Be and Nb on each other's sites in Be2NbN3 in C2/c (charge: 0) was studied in ML-r²SCAN, where its energy to exchange two nearby atoms equals 1.68 eV. Within ML-r²SCAN, Sr and N on each other's sites in Sr4CuAgN2 in Amm2 (charge: 0) is found to have an energy to exchange two nearby atoms of 4.68 eV. Ag and Ca on each other's sites in Sr4Ca3Ag in P4/mmm (charge: 0) was studied in ML-r²SCAN, where its energy to exchange two nearby atoms equals 0.45 eV. Within ML-r²SCAN, one silver and one zinc atom with their lattice sites swapped in ZnAg2GeS4 in Pc (charge: 0) is found to have an energy to exchange two nearby atoms of 0.47 eV. Al and Fe on each other's sites in Fr2FeAlO4 in P-3m1 (charge: 0) was studied in ML-r²SCAN, where its energy to exchange two nearby atoms equals 0.66 eV. One copper and one scandium atom with their lattice sites swapped in Cu2Sc in Fddd (charge: 0) was studied in ML-r²SCAN, where its energy to exchange two nearby atoms equals 1.92 eV. One copper and one magnesium atom with their lattice sites swapped in MgCuF5 in C2/c (charge: 0) was studied in ML-r²SCAN, where its energy to exchange two nearby atoms equals 0.85 eV. Within ML-r²SCAN, one cobalt and one aluminum atom with their lattice sites swapped in CoAlB3 in Cmcm (charge: 0) is found to have an energy to exchange two nearby atoms of 2.24 eV.